# Machine-learning estimates

ML-HSE06 gives N on the O site in cuspidine (Ca₄Si₂O₇F₂) (remark: further charges may be stable) a transition level above valence band (0/-1) of 2.50 eV.

ML-HSE06 predicts that Mg on the Sc site in CuScO₂ [#194] (remark: further charges may be stable) has a transition level above valence band (0/-1) of 0.24 eV.

ML-r2SCAN with HSE06 band edges gives C on O's site in SrPdP2O7 [Imma] (remark: further charges may be stable) a transition level above valence band (0/-1) of 1.50 eV.

ML-HSE06 predicts that a Mg-on-Sn antisite in MgSnO₃ [#148] (remark: further charges may be stable) has a transition level above valence band (0/-1) of 1.28 eV.

ML-r2SCAN+rVV10 with HSE06 band edges gives K on the Ba site in Ba₅Se₄O [#71] (remark: further charges may be stable) a transition level above valence band (0/-1) of 0.38 eV.

ML-HSE06 predicts that La on Zn's site in Zn2SiO4 [I-42d] (remark: further charges may be stable) has a transition level above valence band (0/-1) of 4.86 eV.

ML-DD-RSH-CAM gives N on Te's site in Cu2MgSnTe4 [I-42m] (remark: further charges may be stable) a transition level above valence band (0/-1) of 0.08 eV.

ML-HSE06 predicts that Li on the Ca site in Ca₃MgSe₄ [#143] (remark: further charges may be stable) has a transition level above valence band (0/-1) of 0.43 eV.

ML-r2SCAN with HSE06 band edges predicts that V on Sc's site in ScNbO4 [Pnc2] (remark: further charges may be stable) has a transition level above valence band (0/-1) of 4.13 eV.

ML-HSE06 predicts that Mg on the Ga site in CuGa₃As₂Te₂ [#115] (remark: further charges may be stable) has a transition level above valence band (0/-1) of 0.05 eV.

ML-r2SCAN+rVV10 with HSE06 band edges predicts that Li on the Sr site in SrAu₂S₂ [#141] (remark: further charges may be stable) has a transition level above valence band (0/-1) of 0.08 eV.

ML-r2SCAN+rVV10 with HSE06 band edges gives interstitial As in Li9Al11Bi6As8 [Cm] (remark: further charges may be stable) a transition level above valence band (0/-1) of 0.41 eV.

ML-r2SCAN+rVV10 with HSE06 band edges gives a Sb-site vacancy in AlSb [#187] (remark: further charges may be stable) a transition level above valence band (0/-1) of 0.58 eV.

ML-HSE06 gives Mn on In's site in InAlSb2 [R3m] (remark: further charges may be stable) a transition level above valence band (0/-1) of 0.04 eV.

ML-DD-RSH-CAM gives Li on the Ca site in CaCN₂ [#166] (remark: further charges may be stable) a transition level above valence band (0/-1) of 1.30 eV.

ML-r2SCAN+rVV10 with HSE06 band edges gives As on the S site in MnBe₁₂Se₃S₁₀ [#4] (remark: further charges may be stable) a transition level above valence band (0/-1) of 1.23 eV.

ML-HSE06 predicts that Fe on the Mg site in MgS [#160] (remark: further charges may be stable) has a transition level above valence band (0/-1) of 4.09 eV.

ML-r2SCAN+rVV10 with HSE06 band edges gives N on the Se site in ordered GeTe₀.₅Se₀.₅ [#6] (remark: further charges may be stable) a transition level above valence band (0/-1) of 0.00 eV.

ML-r2SCAN with HSE06 band edges predicts that Li on Zn's site in AgZn2BO4 [I-4] (remark: further charges may be stable) has a transition level above valence band (0/-1) of 0.97 eV.

ML-DD-RSH-CAM predicts that Na on the Sr site in Sr₂Zr₃O₈ [#12] (remark: further charges may be stable) has a transition level above valence band (0/-1) of 2.20 eV.

ML-HSE06 predicts that a Pd-site vacancy in Ta₂Pd₃S₈ [#55] (remark: further charges may be stable) has a transition level above valence band (0/-1) of 0.81 eV.

ML-r2SCAN with HSE06 band edges gives Se on Zn's site in Zn2MoO4(SeO3) [P21] (remark: further charges may be stable) a transition level above valence band (0/-1) of 3.87 eV.

ML-HSE06 predicts that N on the Te site in GaTe [#194] (remark: further charges may be stable) has a transition level above valence band (0/-1) of 0.06 eV.

ML-r2SCAN with HSE06 band edges predicts that Sn on the In site in InCoP₂ [#115] (remark: further charges may be stable) has a transition level above valence band (0/-1) of 1.24 eV.